Calculated results with some random noise added

Task: estimate the approximate HSE06 result for substitutional Y on the Hf site with one F atom in place of a host O atom as its nearest neighbour in zircon-type HfSiO4 (remark: the host may rearrange around F_O–Y_Hf(-2)).
Answer: 0/-2 level, VBM-referenced 5.78 eV